Machine-learning estimates, not calculations

When the Ga_i-Li_i complex in wurtzite GaN is calculated with estimated HSE06, the pair binding energy for a Fermi level at mid-gap is -0.9 eV. When Ba on Hf's site next to interstitial Mn in monoclinic HfO2 is calculated with surrogate HSE06, the energy lowering upon pairing, Ba_Hf(-2) + Mn_i(+1) → Ba_Hf–Mn_i(-1) is 0.96 eV. We ran ML-estimated r2SCAN on migration of interstitial yttrium in Ga2O3 (space group C2/m) (β-phase, charge +3) and found that its migration barrier is 0.92 eV. We ran ML-HSE06 on interstitial Ni adjacent to the Ge_Si substitutional defect in diamond cubic Si and found that its binding energy of the complex formed via Ge_Si(0) + Ni_i(0) → Ge_Si–Ni_i(0) is -0.07 eV. When interstitial Ar diffusion in AlAs (space group F-43m) (zinc-blende, charge 0) is calculated with estimated r2SCAN, the migration barrier is 1.18 eV. We ran ML-estimated HSE06 on a C atom occupying an O site next to Mg on the Zn site in wurtzite ZnO (space group P63mc) and found that its neutral binding energy is -0.35 eV. When a W atom occupying a Hf site paired with a Cr atom at an interstitial site in HfZrO4 (space group Pc) (an ordered alloy) is calculated with estimated HSE06, the binding energy (positive if they attract) (W_Hf(+2) + Cr_i(+4) → W_Hf–Cr_i(+6)) is -0.68 eV. When the N_C-Pt_C pair in 3C-SiC is calculated with ML-HSE06, the binding energy (positive if they attract) (N_C(+1) + Pt_C(-2) → N_C–Pt_C(-1)) is 1.1 eV. When the first-neighbour pair formed by a single Mn interstitial and one Be atom in an interstitial position in diamond is calculated with surrogate HSE06, the charge-conserving binding energy for Be_i(0) + Mn_i(-1) → Be_i–Mn_i(-1) is 1.81 eV. When a Li atom at an interstitial site beside the Al vacancy in wurtzite AlN is calculated with estimated HSE06, the energy released by the reaction v_Al(-1) + Li_i(+1) → v_Al–Li_i(0) is 2.45 eV. When a single Lu atom replacing Al immediately neighbouring a single La atom replacing Al in α-Al2O3 is calculated with ML-predicted HSE06 (remark: shallow levels aren't counted), the thermodynamic -1/-2 level above the valence band is 8.09 eV. When Ru(i)^+1 in SiGe, ordered as zinc blende (the real alloy is random) is calculated with ML-estimated r2SCAN, the activation energy for migration is 0.82 eV. We ran surrogate HSE06 on the Zn_Si-H_i complex in HfSiO4 (space group I41/amd) and found that its pair binding energy for a Fermi level at mid-gap is 1.57 eV. We ran ML-predicted HSE06 on the Mo_W-K_i pair in bulk 2H-WS2 and found that its binding energy with pair and constituents neutral is -0.07 eV. We ran ML-predicted HSE06 on a nearest-neighbor pair of a F atom at an interstitial site and N replacing a Ge atom in α-Ge and found that its binding energy evaluated at the conduction band's bottom is 0.31 eV. We ran ML-predicted HSE06 on S on O's site next to a vacancy of N in orthorhombic Si2N2O (remark: shallow levels aren't counted) and found that its -1/-2 thermodynamic level (from VBM) is 6.11 eV.